Estimated by a model fitted to DFT

Calculations on a Li-on-Ga substitution neighboring a Mo-on-Ga substitution (Li_Ga–Mo_Ga) in β-Ga2O3 in #12 with ML-estimated hybrid DFT (HSE06) (remark: shallow levels aren't counted) yield an E(0/1-) - E_VBM of 2.91 eV.
With estimated hybrid DFT (HSE06), we obtain for a Ge-on-Ti substitution neighboring a vanadium interstitial in rutile TiO2 (remark: shallow levels aren't counted) an E(3+/2+) - E_VBM of 2.04 eV.
With ML-predicted hybrid DFT (HSE06), we obtain for a Ca-on-Si substitution neighboring a Ti-on-Si substitution (Ca_Si–Ti_Si) in beta-Si3N4 (remark: shallow levels aren't counted) an E(1+/0) - E_VBM of 0.28 eV.
With ML-hybrid DFT (HSE06), we obtain for Ge on W's site next to Mo on W's site in 2H-WS2 in P63/mmc (remark: shallow levels aren't counted) an E(1-/2-) - E_VBM of 0.71 eV.
Calculations on Si on Ge's site next to interstitial Be in α-quartz GeO2 in P3121 with ML-predicted hybrid DFT (HSE06) (remark: shallow levels aren't counted) yield an E(2+/0) - E_VBM of 4.41 eV.
With ML-hybrid DFT (HSE06), we obtain for a Hf-on-Ga substitution neighboring a F interstitial (Hf_Ga–F_i) in monoclinic InGaZnO4 in #10 (ordered mixed crystal) (remark: shallow levels aren't counted) an E(2+/1+) - E_VBM of 0.07 eV.
With ML-estimated hybrid DFT (HSE06), we obtain for Na on La's site next to interstitial O in hexagonal La2O3 in P-3m1 (remark: shallow levels aren't counted) an E(2-/4-) - E_VBM of 2.52 eV.
With ML-hybrid DFT (HSE06), we obtain for a Zr-on-C substitution neighboring a vanadium interstitial in zinc-blende SiC (remark: shallow levels aren't counted) an E(2+/1+) - E_VBM of 1.26 eV.
With ML-hybrid DFT (HSE06), we obtain for a Li-on-Hf substitution neighboring a vacant Hf site (Li_Hf–Va_Hf) in o-HfO2 in #29 (remark: shallow levels aren't counted) an E(1-/2-) - E_VBM of 1.77 eV.
Calculations on Br on As's site next to La on Ga's site in zinc-blende GaAs in F-43m with ML-predicted hybrid DFT (HSE06) (remark: shallow levels aren't counted) yield an E(2+/0) - E_VBM of 0.98 eV.
Calculations on an Y-on-Al substitution neighboring a vacant Al site (Y_Al–Va_Al) in theta-Al2O3 with ML-estimated hybrid DFT (HSE06) (remark: shallow levels aren't counted) yield an E(0/1-) - E_VBM of 1.22 eV.
With surrogate hybrid DFT (HSE06), we obtain for a Ge-on-Zr substitution neighboring a Si-on-Zr substitution (Ge_Zr–Si_Zr) in monoclinic ZrO2 in #14 (remark: shallow levels aren't counted) an E(3-/4-) - E_VBM of 5.2 eV.
Calculations on Sn on Ga's site next to interstitial Ni in wurtzite GaN in P63mc with surrogate hybrid DFT (HSE06) (remark: shallow levels aren't counted) yield an E(3+/2+) - E_VBM of 0.18 eV.
Calculations on Ag on Zn's site next to Br on O's site in wurtzite ZnO in P63mc with ML-predicted hybrid DFT (HSE06) (remark: shallow levels aren't counted) yield an E(1+/0) - E_VBM of 0.74 eV.
Calculations on Ag on Si's site next to Sn on Si's site in diamond cubic Si in Fd-3m with ML-estimated hybrid DFT (HSE06) (remark: shallow levels aren't counted) yield an E(0/1-) - E_VBM of 0.77 eV.
With ML-predicted hybrid DFT (HSE06), we obtain for an Ag-on-In substitution neighboring a H interstitial (Ag_In–H_i) in CuAu-I ordered In0.5Ga0.5As in #115 (ordered mixed crystal) (remark: shallow levels aren't counted) an E(0/1-) - E_VBM of 0.05 eV.